{"formula": "C7H7N5O2S", "sg": "P1, #1", "xc": "ML-G0W0 with spin-orbit coupling", "estimated energy gap [eV]": 5.36}